Learned estimates of DFT results (not first-principles results):

At the ML-r²SCAN+rVV10 level, Re(0001) on CoSi2(111) (fluorite structure) (remark: this method failed a lab check) shows an ideal work of separation (W_sep) of 4.3 J/m2.

According to ML-r²SCAN+rVV10, the Pt(001)/HfGeO₄(112) (scheelite structure) interface (remark: this method failed a lab check) has an ideal work of separation (W_sep) of 1.7 J/m2.

According to ML-r²SCAN+rVV10, the Pb(111)/Al-terminated AlB₂(10−14) (aluminium diboride structure) interface (remark: this method failed a lab check) has an ideal work of separation (W_sep) of 1.1 J/m2.

According to ML-r²SCAN+rVV10, Rh(001) on WO3(−101) (monoclinic tungsten trioxide structure) (remark: this method failed a lab check) has an ideal work of separation (W_sep) of 0.9 J/m2.

According to ML-r²SCAN+rVV10, the Ca(001)/Ti-terminated TiB₂(0001) (aluminium diboride structure) interface (remark: this method failed a lab check) has an ideal work of separation (W_sep) of 2.0 J/m2.

According to ML-r²SCAN+rVV10, the Mo(110)/WSi₂(110) (molybdenum disilicide structure) interface (remark: this method failed a lab check) has an ideal work of separation (W_sep) of 5.0 J/m2.

According to ML-r²SCAN+rVV10, Rh(111) on TiSi(210) (FeB structure) (remark: this method failed a lab check) has an ideal work of separation (W_sep) of 4.8 J/m2.

According to ML-r²SCAN+rVV10, Os(0001) on BeO(10−10) (wurtzite structure) (remark: this method failed a lab check) has an ideal work of separation (W_sep) of 0.9 J/m2.

At the ML-r²SCAN+rVV10 level, the Ni(111)/LiCl(110) (rock salt structure) interface (remark: this method failed a lab check) shows an ideal work of separation (W_sep) of 0.7 J/m2.

According to ML-r²SCAN+rVV10, the TiN(001)/CeO₂(110) (fluorite structure) interface (remark: this method failed a lab check) has an ideal work of separation (W_sep) of 1.9 J/m2.

At the ML-r²SCAN+rVV10 level, the TiAl(101)/InTaO₄(−111) (wolframite structure) interface (remark: this method failed a lab check) shows an ideal work of separation (W_sep) of 2.3 J/m2.

At the ML-r²SCAN+rVV10 level, the Fe(110)/ZrO₂(110) (polar orthorhombic hafnia structure) interface (remark: this method failed a lab check) shows an ideal work of separation (W_sep) of 1.9 J/m2.

According to ML-r²SCAN+rVV10, Sn(100) on B-ended TiB2(0001) (aluminium diboride structure) (remark: this method failed a lab check) has an ideal work of separation (W_sep) of 2.3 J/m2.

According to ML-r²SCAN+rVV10, the Os(0001)/LaAlO₃(10−14) (rhombohedral perovskite structure) interface (remark: this method failed a lab check) has an ideal work of separation (W_sep) of 1.4 J/m2.

According to ML-r²SCAN+rVV10, Cr(110) on HfSiO4(100) (zircon structure) (remark: this method failed a lab check) has an ideal work of separation (W_sep) of 1.5 J/m2.

At the ML-r²SCAN+rVV10 level, the Cu₃Au(111)/SiC(11−20) (4H structure) interface (remark: this method failed a lab check) shows an ideal work of separation (W_sep) of 2.5 J/m2.

According to ML-r²SCAN+rVV10, the Na(110)/Ta-terminated TaB₂(0001) (aluminium diboride structure) interface (remark: this method failed a lab check) has an ideal work of separation (W_sep) of 1.5 J/m2.

According to ML-r²SCAN+rVV10, the CoAl(110)/MoB(112) (α-MoB structure) interface (remark: this method failed a lab check) has an ideal work of separation (W_sep) of 4.0 J/m2.

At the ML-r²SCAN+rVV10 level, the Bi(0001)/RuO₂(110) (rutile structure) interface (remark: this method failed a lab check) shows an ideal work of separation (W_sep) of 1.1 J/m2.

According to ML-r²SCAN+rVV10, In(101) on TaC(001) (rock salt structure) (remark: this method failed a lab check) has an ideal work of separation (W_sep) of 1.3 J/m2.

At the ML-r²SCAN+rVV10 level, the V(110)/Li₂CO₃(001) (zabuyelite structure) interface (remark: this method failed a lab check) shows an ideal work of separation (W_sep) of 0.7 J/m2.

At the ML-r²SCAN+rVV10 level, the Ag(111)/HfSi(210) (FeB structure) interface (remark: this method failed a lab check) shows an ideal work of separation (W_sep) of 2.1 J/m2.

At the ML-r²SCAN+rVV10 level, Ti(0001) on W-ended WC(0001) (tungsten carbide structure) (remark: this method failed a lab check) shows an ideal work of separation (W_sep) of 5.3 J/m2.

According to ML-r²SCAN+rVV10, the AgMg(110)/MoC(10−10) (tungsten carbide structure) interface (remark: this method failed a lab check) has an ideal work of separation (W_sep) of 2.7 J/m2.

According to ML-r²SCAN+rVV10, the Cu(001)/ZrO₂(100) (polar orthorhombic hafnia structure) interface (remark: this method failed a lab check) has an ideal work of separation (W_sep) of 1.1 J/m2.

According to ML-r²SCAN+rVV10, CuAu(101) on Mo2C(111) (ζ-Fe2N structure) (remark: this method failed a lab check) has an ideal work of separation (W_sep) of 2.9 J/m2.

According to ML-r²SCAN+rVV10, the In(101)/O-terminated PdCoO₂(0001) (delafossite structure) interface (remark: this method failed a lab check) has an ideal work of separation (W_sep) of 2.5 J/m2.

According to ML-r²SCAN+rVV10, the Cu₃Au(111)/W₂C(111) (ζ-Fe2N structure) interface (remark: this method failed a lab check) has an ideal work of separation (W_sep) of 3.0 J/m2.

At the ML-r²SCAN+rVV10 level, the V(110)/Sr-terminated SrSnO₃(010) (orthorhombic perovskite structure) interface (remark: this method failed a lab check) shows an ideal work of separation (W_sep) of 1.7 J/m2.

According to ML-r²SCAN+rVV10, the Sn(100)/Y₂Si₂O₇(111) (thortveitite structure) interface (remark: this method failed a lab check) has an ideal work of separation (W_sep) of 0.5 J/m2.

At the ML-r²SCAN+rVV10 level, the K(110)/InTaO₄(−111) (wolframite structure) interface (remark: this method failed a lab check) shows an ideal work of separation (W_sep) of 1.0 J/m2.

At the ML-r²SCAN+rVV10 level, Be(0001) on PbWO4(101) (scheelite structure) (remark: this method failed a lab check) shows an ideal work of separation (W_sep) of 0.5 J/m2.